Estimates, from a fitted model

For each compound: ML-estimated thermal conductivity κ [W/(m K)]; ML-estimated Debye temperature θ_D [K]; ML-estimated volume modulus [GPa]
Mg3Si2Te6 (P-31c, #163), 1.89 188 31.0
Ho2HfSe5, 1.15 237 76
Be2Ni2P6Sr5, 4.68 327 59
Mg2Ge0.11Si0.89, 4.62 564 55
Cs2AlCoF7, 1.47 295 41.6
FeCo3N, 12.9 396 200
RbSiBr5, 0.456 120 9.1
Hf3Ta3Sb4, 7.2 253 129
Ca3Ir2O7, 4.76 388 156
Fe2SiO3.97S0.03, 2.81 507 139
Si3IrO8, 6.5 426 54
NiSbTe, 24.5 256 86
Lu3Ga5O12, 7.4 505 183
BaSrZnAs2 (Cmc21, #36), 1.15 241 44.1
Mg2TlBi2, 8.9 135 32.4
Eu0.05Sr0.95Cu1.75P2, 15.1 314 74
CeSbS2O, 0.91 256 68
Cd0.49Sr0.51F2, 2.11 327 77
NdInS3, 1.14 278 76
TlLaZr2O6, 1.82 405 119
Mn2Ru, 17.6 420 166
Ag0.77Sb0.23, 32.3 178 78
ZrPtSi0.7Ge0.3, 4.44 360 196
CuWF6, 1.54 221 23.0
Y6Sc10As2O27, 2.68 570 166
Ba3B2WO9, 2.11 307 66
Ba(AuAs)2, 8.7 188 64
Li2YYbF8, 2.94 402 79
RbNd4GdW4O20, 2.32 345 123
TiCo3As5, 3.88 406 141
RbAgSe, 0.88 176 28.1
Ba3Na2Ta2O9, 1.58 338 84